Rough figures, taken from calculations and perturbed at random.

Applied to As on Si's site next to P on Si's site in zinc-blende SiGe (F-43m, an ordered alloy) (remark: As_Si–P_Si(+1) can rearrange into a lower defect; As_Si–P_Si can rearrange into a lower defect; P_Si(+1) can rearrange into a lower defect), approximate HSE06 gives the binding energy E_b (positive = bound) for neutral pair from neutral constituents as -0.1 eV.
Here the binding energy E_b (positive = bound) for F_O^+ + N_O^0 → (F_O-N_O)^+ for nitrogen incorporated on the oxygen sublattice adjacent to fluorine incorporated on the oxygen sublattice in θ-Al2O3 is given by approximate r²SCAN as 0.44 eV.
We report the approximate r²SCAN binding energy E_b (positive = bound) for As_Ga^+ + As_Ga^2+ → (As_Ga-As_Ga)^3+ for antisite arsenic on the gallium sublattice adjacent to antisite arsenic on the gallium sublattice in zinc-blende GaAs as -0.57 eV.
This section concerns largely disordered Mg3Re on amorphous HfO2 with 4.5 O/nm² between them (remark: a learned potential made the glass), whose unrelaxed work of separation in approximate r²SCAN is about 3.7 J/m2.
In the case of I4/mmm Dy2O2Te(103) on F-43m GaAs(110) (remark: 4f levels left out), the conduction band offset ΔE_c (positive if lower in GaAs) from approximate r2SCAN+rVV10 with HSE06 band edges is about 0.50 eV.
If you need the 2D migration barrier in the (0 0 1) plane for diffusion of interstitial hafnium in bulk 2H-WS2 (P63/mmc, net charge 0) (remark: In r2SCAN a form with the displaced host atom further from the guest, or the host further rearranged, lies up to 0.2 eV below the lowest compact form; If the spin changes on the way, to 2 unpaired electrons, the barrier in r2SCAN could be as low as 0.64 eV; If the spin changes on the way, to 2 unpaired electrons, the barrier in HSE06 could be as low as 0.69 eV), approximate HSE06 gives 0.8 eV.
Approximate r²SCAN | the Rh impurity in Ni at T = 850 K | free energy of grain boundary segregation | -0.1 eV
Our approximate HSE06 estimate of the binding energy E_b (positive = bound) for neutral pair from neutral constituents for beryllium incorporated on the silicon sublattice adjacent to aluminum incorporated on the silicon sublattice in 4H-SiC (P63mc) is about 0.04 eV.
The segregation energy per defect obtained with approximate r²SCAN for Cu Σ3(110) twist GB with a V_Cu vacancy (loose site) is about -0.2 eV.
As for SnF3 (111) grown on ilmenite-type CaSnO3 (01-12), the valence band offset ΔE_v (positive if lower in CaSnO3) with approximate r2SCAN+rVV10 with HSE06 band edges comes out at about 0.92 eV.
With approximate PBE0, the binding energy E_b (positive = bound) for Va_Zr^2- + H_i^+ → (Va_Zr-H_i)^- for a hydrogen interstitial adjacent to a vacant zirconium site in tetragonal ZrSiO4 (I41/amd) is 2.42 eV.
In this work, the E(impurity at interface) − E(impurity in bulk Ge) for Li_i at the Ge/Si(110) heterointerface (1.59 x 10^14 cm^-2) at the approximate r²SCAN level is -0.08 eV.
For a fluorine interstitial adjacent to silicon incorporated on the hafnium sublattice in baddeleyite-type HfO2 (remark: Si_Hf–F_i(+2) can rearrange into a lower defect; Si_Hf–F_i can rearrange into a lower defect; the host may rearrange around Si_Hf–F_i(+2); F_i(+1) can rearrange into a lower defect; F_i can rearrange into a lower defect), the approximate r²SCAN binding energy E_b (positive = bound) for Si_Hf^+ + F_i^+ → (Si_Hf-F_i)^2+ is 0.46 eV.
As for a film of Hf3W on a-HfSiO4 (remark: a learned potential made the glass; doubtful), the p-SBH with approximate r2SCAN with HSE06 band edges comes out at about 5.3 eV.
